Machine-learning estimates, not calculations

Task: estimate the estimated HSE06 result for Co on Si's site next to a vacancy of Si in 4H-SiC (P63mc).
Answer: binding energy Eb ((Co_Si-V_Si) (q = -1) from Co_Si (q = -1) + V_Si (q = 0), positive = bound) 0.62 eV

Q: What does estimated HSE06 give for the Ru_Ge-Te_Ge complex in germanium-I?
A: The binding energy Eb ((Ru_Ge-Te_Ge) (q = +1) from Ru_Ge (q = 0) + Te_Ge (q = +2) + e⁻, positive = bound) is 0.74 eV.

Task: estimate the ML-estimated HSE06 result for the Be_Zr-Ti_Zr complex in monoclinic zirconia.
Answer: binding energy Eb ((Be_Zr-Ti_Zr) (q = +1) from Be_Zr (q = +1) + Ti_Zr (q = 0), positive = bound) 0.34 eV

Task: estimate the ML-predicted HSE06 result for the Ca_B-Sn_B complex in BN (boron nitride) (F-43m).
Answer: binding energy Eb ((Ca_B-Sn_B) (q = -2) from Ca_B (q = -1) + Sn_B (q = -1), positive = bound) 0.17 eV

Q: What does surrogate HSE06 give for the Ga_Si-V_N complex in Si2N2O (disilicon dinitride oxide) (Cmc21)?
A: The binding energy Eb (Fermi level in the middle of the gap, positive = bound) is 1.78 eV.

Task: estimate the ML-HSE06 result for the Mg_La-Sn_La complex in hexagonal lanthanum oxide (P-3m1).
Answer: binding energy Eb (neutral pair from neutral constituents, positive = bound) 3.78 eV

Q: What does estimated HSE06 give for C on Al's site next to Li on Al's site in alpha-Al2O3 (R-3c) (remark: shallow levels aren't counted)?
A: The ε(−/2−) − Ev is 5.78 eV.

Q: What does surrogate HSE06 give for the Mn_Ga-Ga_i complex in monoclinic gallium oxide?
A: The binding energy Eb ((Mn_Ga-Ga_i) (q = +1) from Mn_Ga (q = -1) + Ga_i (q = +2), positive = bound) is 1.72 eV.